Estimates, from a fitted model

# ML-estimated thermal expansion coefficient [×10⁻⁶ K⁻¹]; ML-estimated Debye temperature [K]; ML-estimated Vickers hardness H_V [GPa]; ML-estimated enthalpy of formation ΔH_f [eV/atom]; ML-estimated bulk modulus [GPa]
TiSi2Pt, 10.7 391 7.9 -0.74 175
Al0.1Ga0.9P, 5.1 443 8.6 -0.54 86
InSb0.9P0.1 (F-43m, No. 216), 5.3 210 2.76 -0.16 50.0
SiIn6Te10 (P3221), 13.2 153 1.93 -0.40 25.1
SIrSn, 7.6 347 8.1 -0.50 145
GdRh4P12, 7.4 484 11.2 -0.73 162
Ag0.9977Pt0.0023, 19.0 225 0.98 0.01 104
Fe3Sc2Ga3O12, 8.3 589 10.8 -2.4 186
Cr2Se3O12 (R-3, No. 148), 10.9 415 6.6 -1.2 54
tungsten monoxide, 6.7 392 13.1 -1.1 268
ReAg2, 11.8 279 2.02 0.34 154
Y2Cr0.8P0.2SbO7, 7.8 539 10.7 -3.0 182
SrNi(CO3)2, 14.7 478 3.97 -2.0 91
Nd6S23Si6W, 10.0 290 3.20 -1.5 51
Gd2I3N (P-1), 17.7 150 1.94 -1.7 27.0
Ca4Er3AlO10, 9.4 464 8.4 -3.6 129